Estimated by a model fitted to DFT

* hexagonal Os (0001) deposited on cubic TmIn3 (110): estimated r2SCAN+rVV10 work of separation (WoS) 3.07 J/m2
* Immm V3B4(001) on Cmcm TaB(001): estimated r2SCAN+rVV10 work of separation (WoS) 5.53 J/m2
* tetragonal In (110) deposited on trigonal SnSe2 (0001): estimated r2SCAN+rVV10 (remark: this method failed a lab check: work of separation) work of separation (WoS) 1.18 J/m2
* hexagonal Ti2AlC (0001) deposited on rhombohedral KDyS2 (0001): estimated r2SCAN+rVV10 (remark: this method failed a lab check: work of separation) work of separation (WoS) 0.38 J/m2
* cubic Co (111) deposited on cubic KCl (110): estimated r2SCAN+rVV10 (remark: this method failed a lab check: work of separation) work of separation (WoS) 0.53 J/m2
* Na (110)/B-terminated CuAl2-structured Mo2B (001) stack: estimated r2SCAN+rVV10 (remark: this method has passed no lab check, and failed one on pairs that react) interfacial cleavage energy 1.63 J/m2
* Cr (110)/scheelite-structured CaMoO4 (112) stack: estimated r2SCAN+rVV10 (remark: this method failed a lab check: a work of adhesion's change between two substrates) interfacial cleavage energy 1.43 J/m2
* Pm-3n Cr3Si(100) on Fm-3m Rh(111): estimated r2SCAN+rVV10 work of separation (WoS) 5.4 J/m2
* Pnma IrGe(011) on R-3m Ti5Al2C3(0001): estimated r2SCAN+rVV10 work of separation (WoS) 4.35 J/m2
* orthorhombic SrTa2O6 (001) deposited on tetragonal SnO (001): estimated r2SCAN+rVV10 work of separation (WoS) 0.4 J/m2
* orthorhombic FeAl3Si2 (001) deposited on cubic Cs (110): estimated r2SCAN+rVV10 work of separation (WoS) 1.08 J/m2
* tetragonal RuO2 (100) deposited on tetragonal ZnSiAs2 (110): estimated r2SCAN+rVV10 (remark: this method failed a lab check: work of separation) work of separation (WoS) 1.72 J/m2
* P63/mcm Y5Si3(10-10) on P4/nmm PrOCl(001): estimated r2SCAN+rVV10 (remark: this method failed a lab check: work of separation) work of separation (WoS) 0.75 J/m2
* cubic LiBr (110) deposited on tetragonal PbTiO3 (100): estimated r2SCAN+rVV10 work of separation (WoS) 0.68 J/m2
* cubic La (100) deposited on hexagonal WC (11-20): estimated r2SCAN+rVV10 work of separation (WoS) 3.32 J/m2
* Be (0001)/anti-rutile-structured Ti2N (101) stack: estimated r2SCAN+rVV10 (remark: this method has passed no lab check, and failed one on pairs that react) interfacial cleavage energy 3.19 J/m2
* cubic Co2FeGa (111) deposited on rhombohedral KNdS2 (0001): estimated r2SCAN+rVV10 (remark: this method failed a lab check: work of separation) work of separation (WoS) 0.55 J/m2
* Pm-3n V3Ge(100) on I4/mcm Ni2B(101): estimated r2SCAN+rVV10 work of separation (WoS) 4.26 J/m2
* monoclinic TaSb2 (20-1) deposited on orthorhombic Cu2SnTe3 (010): estimated r2SCAN+rVV10 work of separation (WoS) 0.65 J/m2
* Pm-3m ScF3(110) on P21/m ZrS3(001): estimated r2SCAN+rVV10 work of separation (WoS) 0.15 J/m2
* cubic NdMg2 (111) deposited on hexagonal Os (0001): estimated r2SCAN+rVV10 work of separation (WoS) 3.49 J/m2
* Be(0001) on Mo2N(001) (anti-anatase structure): estimated r2SCAN+rVV10 (remark: this method has passed no lab check, and failed one on pairs that react) interfacial cleavage energy 3.27 J/m2
* tetragonal MoSi2 (001) deposited on hexagonal Ta4AlC3 (0001): estimated r2SCAN+rVV10 work of separation (WoS) 4.5 J/m2
* rhombohedral LaAlO3 (10-14) deposited on orthorhombic OsAs2 (010): estimated r2SCAN+rVV10 work of separation (WoS) 0.92 J/m2
* P63/mcm Zr5Si3(10-10) on Fm-3m Li2Te(110): estimated r2SCAN+rVV10 (remark: this method failed a lab check: work of separation) work of separation (WoS) 1.41 J/m2
* hexagonal Zn (0001) deposited on cubic CaF2 (111): estimated r2SCAN+rVV10 (remark: this method failed a lab check: work of separation) work of separation (WoS) 0.43 J/m2
* Pm-3m VRh3(100) on Ibam Ti6Ge5(010): estimated r2SCAN+rVV10 work of separation (WoS) 4.36 J/m2
* cubic Pt (100) deposited on orthorhombic RuB2 (001): estimated r2SCAN+rVV10 work of separation (WoS) 4.93 J/m2
* hexagonal Hf5Si3 (10-10) deposited on rhombohedral Y2C (10-14): estimated r2SCAN+rVV10 work of separation (WoS) 2.42 J/m2
* monoclinic Ba2ZnO3 (001) deposited on cubic CuCl (110): estimated r2SCAN+rVV10 work of separation (WoS) 1.03 J/m2
* cubic Nb3Ge (110) deposited on trigonal Ba3MgNb2O9 (11-20): estimated r2SCAN+rVV10 (remark: this method failed a lab check: work of separation) work of separation (WoS) 2.03 J/m2
* Sc (0001)/scheelite-structured BaWO4 (001) stack: estimated r2SCAN+rVV10 (remark: this method failed a lab check: a work of adhesion's change between two substrates) interfacial cleavage energy 1.94 J/m2